These calculated values have been blurred a little, so none is exact.

Applied to As_Si at the a-Ti0.50Si0.50/Si contact (sample 26, plane 2, site 2, neighbours: 1 Ti, 4 Si), approximate r2SCAN (Ansatz, on VASP's structure) gives the dopant segregation energy referenced to the bulk as -0.35 eV.
With approximate r2SCAN (VASP, relaxed, spin orbit: False), the dopant segregation energy referenced to the bulk for the Sb-on-Ge defect in atomic layer 4 (site 3, next to 1 Ge and 3 Si atoms) of the Si0.5Ge0.5/amorphous Ti0.50(Si,Ge)0.50 junction, sample 6 is about -0.53 eV.
Q: What is the approximate r2SCAN (VASP, relaxed) dopant segregation energy referenced to the bulk for sample 2 of the junction between amorphous Ti0.50Ge0.50 and the underlying Ge with one B atom in an interstice of the film (site 1, coordination shell of 3 Ti and 5 Ge)? A: about 0.3 eV.
Checked the approximate r2SCAN (Ansatz, unrelaxed, k points: 3) dopant segregation energy referenced to the bulk for substitutional B on Si site 1 of plane 1, with 4 Si nearest neighbors, in sample 3 of an amorphous Ni0.50Si0.50 contact to Si and got about 0.14 eV.
This section concerns In for Si in plane 4 (site 1, with 4 Si as neighbours) at a contact of amorphous Ti0.33Si0.67 on Si, sample 2, whose dopant segregation energy referenced to the bulk in approximate HSE06 + spin-orbit coupling is -0.07 eV.
For the Ge-site As impurity in the amorphous overlayer of Ti0.33(Si,Ge)0.67/Si0.5Ge0.5 contact sample #2 (site #5, neighbors Ti ×5, Ge ×1, Si ×1), approximate r2SCAN (VASP, unrelaxed, cells: 4, k points: 2) gives the dopant segregation energy referenced to the bulk as -1.0 eV.
Estimated dopant segregation energy referenced to the bulk for substitutional Sb on Si site 1 (3 Ge and 1 Si neighbors) in layer 3 of the a-Ti0.33(Si,Ge)0.67/Si0.5Ge0.5 interface (sample 4) (approximate r2SCAN (VASP, relaxed)): about -0.61 eV.
Approximate r2SCAN (VASP, relaxed) predicts the dopant segregation energy referenced to the bulk for S substituting for Si at site 18 (7 Ti and 2 Ge neighbors) in the film of an amorphous Ti0.50(Si,Ge)0.50 contact to Si0.5Ge0.5 (wide sample 4) to be about -2.7 eV.
For the dopant segregation energy referenced to the bulk of substitutional Ga on Si site 1 of plane 3, with 4 Si nearest neighbors, in sample 3 of an amorphous Co0.50Si0.50 contact to Si, approximate r2SCAN (Ansatz, unrelaxed, k points: 4) yields -0.1 eV.
Going by approximate r2SCAN (Ansatz, unrelaxed), the dopant segregation energy referenced to the bulk for substitutional In on Si site 1 of plane 3, with 4 Si nearest neighbors, in sample 3 of an amorphous Ti0.50Si0.50 contact to Si should be -1.1 eV.
